# ML estimates for known or invented materials (not simulated directly)

Ba2NI in R-3m
functional: ML-r2SCAN
ε∞ (r2SCAN): 5.4

BaW2S6 in R3
functional: ML-HSE06
optical dielectric constant: 7.1

Bi2Si3O9 in F-43m
functional: ML-HSE06
optical dielectric constant: 3.1

ordered Cd0.25Mg0.75S in Cmce
functional: ML-HSE06
optical dielectric constant: 4.7

SrO2 in I4/mmm
functional: ML-HSE06
optical dielectric constant: 3.0

Tl3VCl6 in P21/c
functional: ML-r2SCAN+U+rVV10 and HSE06
optical dielectric constant: 3.9

Sr4TlCdPtN3O12 in P3m1
functional: ML-r2SCAN
ε∞ (r2SCAN): 3.7

ScCl3 in Pnma
functional: ML-HSE06
optical dielectric constant: 3.2